Rough figures, taken from calculations and perturbed at random

4H-SiC [P63mc], S on C's site next to interstitial N by approximate HSE06 (remark: N_i can rearrange into a lower defect) → binding energy of the complex (neutral pair from neutral constituents, positive = bound) 1.64 eV
monoclinic HfO2 [P2_1/c, No. 14], Cu–N defect pair (Cu_i–N_O) by approximate HSE06 → binding energy of the complex (N_O^{1-} + Cu_i^{2+} -> (N_O–Cu_i)^{1+}, positive = bound) 1.02 eV